Estimates from a network trained on simulations for known or invented materials (not calculations)

* O₁₆H₁₄CdN₆S₄ (P1̄, #2): ML-r2SCAN+rVV10 effective mass of a hole (m*h) 17 m_0
* non-crystalline Ta-Y-Al-O (cation ratio Ta:Y:Al = 62:22:16): ML-DFT-r2SCAN (remark: a learned potential made the glass) static relative permittivity εr 17
* CrCaMgF₇ (P1, #1): ML-r2SCAN+U and HSE06 static εr 5.8
* MgNb2O6 (P42/mnm), neutral O vacancy, O-rich: ML-DFT-r2SCAN ΔEf 5.8 eV